Formula	Space group	Case	Functional	Result
Mn	Im-3m	dilute Ag solute	ML-r²SCAN	heat of solution with respect to the pure elemental solute 0.66 eV
SiB₂Ir₁₀W₄ (103) surface	I4/mmm	-	ML-r²SCAN	E_surf 2.91 J/m2
SiHg₇B₂O₁₀	P1	-	ML-r2SCAN+rVV10	E_f -1.35 eV per atom
Ga₄Si₃O₁₂	I4̄2d	-	ML-HSE06	estimated energy gap 5.68 eV